Estimated by a model fitted to DFT

[estimated r2SCAN+rVV10] Pca21 ZrO2(110) on P4/mbm RbAlF4(001): work of separation per unit area = 0.4 J m⁻²
[estimated r2SCAN+rVV10] Pm-3m TiIr3(111) on P3221 SiO2(10-10) (remark: this method failed a lab check: work of separation): work of separation per unit area = 3.07 J m⁻²
[estimated r2SCAN+rVV10] P21/c TaON(100) on P42/mnm MnF2(100): work of separation per unit area = 1.5 J m⁻²
[estimated r2SCAN+rVV10] tetragonal TiAlN₂ (001) [rock salt (100)]/orthorhombic LaOS (110) junction (remark: this method failed a lab check: work of separation): work of separation per unit area = 1.27 J m⁻²
[estimated r2SCAN+rVV10] cubic CoAl₂O₄ (100)/cubic AlP (110) junction: work of separation per unit area = 3.04 J m⁻²
[estimated r2SCAN+rVV10] hexagonal AlB₂ (101̄1)/hexagonal Ni₃N (101̄1) junction: work of separation per unit area = 4.39 J m⁻²
[estimated r2SCAN+rVV10] orthorhombic PtGe₂ (010)/hexagonal LaSeF (101̄2) junction (remark: this method failed a lab check: work of separation): work of separation per unit area = 0.94 J m⁻²
[estimated r2SCAN+rVV10] tetragonal Ti₄O₅ (001)/cubic Na₂S (110) junction (remark: this method failed a lab check: work of separation): work of separation per unit area = 0.86 J m⁻²
[estimated r2SCAN+rVV10] TiSi₂ (111) (Fddd)/cubic NiO (100) junction (remark: this method failed a lab check: work of separation): work of separation per unit area = 1.15 J m⁻²
[estimated r2SCAN+rVV10] trigonal AgScSe₂ (101̄0)/orthorhombic YCuS₂ (001) junction: work of separation per unit area = 0.85 J m⁻²
[estimated r2SCAN+rVV10] Al (001) on WO₃ (001) (monoclinic tungsten trioxide structure) (remark: this method failed a lab check: a work of adhesion's change between two substrates): interface separation energy = 1.49 J m⁻²
[estimated r2SCAN+rVV10] cubic TmTl (100)/hexagonal Si₃N₄ (101̄0) junction (remark: this method failed a lab check: work of separation): work of separation per unit area = 3.39 J m⁻²
[estimated r2SCAN+rVV10] orthorhombic PtSi (101)/tetragonal CdZnTe₂ (100) [zincblende (110)] junction (remark: this method failed a lab check: work of separation): work of separation per unit area = 1.11 J m⁻²
[estimated r2SCAN+rVV10] P-3m1 Co2AlSi2(01-11) on F-43m BeTe(110) (remark: this method failed a lab check: work of separation): work of separation per unit area = 0.91 J m⁻²
[estimated r2SCAN+rVV10] tetragonal TiSb₂ (112)/InSe (0001) (P6₃/mmc) junction (remark: this method failed a lab check: work of separation): work of separation per unit area = 0.38 J m⁻²
[estimated r2SCAN+rVV10] Fm-3m InTe(111) on Fm-3m CaF2(111) (remark: this method failed a lab check: work of separation): work of separation per unit area = 0.25 J m⁻²
[estimated r2SCAN+rVV10] hexagonal WC (101̄0)/orthorhombic Sr₃P₄ (110) junction (remark: this method failed a lab check: work of separation): work of separation per unit area = 1.88 J m⁻²
[estimated r2SCAN+rVV10] cubic Ni (111)/orthorhombic BaPdS₂ (110) junction (remark: this method failed a lab check: work of separation): work of separation per unit area = 1.68 J m⁻²
[estimated r2SCAN+rVV10] hexagonal Hf (0001)/cubic Rb₂Se (110) junction (remark: this method failed a lab check: work of separation): work of separation per unit area = 0.99 J m⁻²
[estimated r2SCAN+rVV10] monoclinic Sr₂B₂O₅ (101)/orthorhombic Gd₃GaO₆ (110) junction: work of separation per unit area = 1.51 J m⁻²
[estimated r2SCAN+rVV10] Pd(111) on Zr-ended CaZrO3(010) (orthorhombic perovskite structure) (remark: this method failed a lab check: a work of adhesion's change between two substrates): interface separation energy = 1.49 J m⁻²
[estimated r2SCAN+rVV10] tetragonal Ti₄O₅ (001)/tetragonal TaP (001) junction: work of separation per unit area = 3.01 J m⁻²
[estimated r2SCAN+rVV10] Fm-3m Pb(111) on Fm-3m PbS(100) (remark: this method failed a lab check: work of separation): work of separation per unit area = 0.58 J m⁻²
[estimated r2SCAN+rVV10] orthorhombic CrB (111)/rhombohedral Ba₂NF (011̄2) junction (remark: this method failed a lab check: work of separation): work of separation per unit area = 0.89 J m⁻²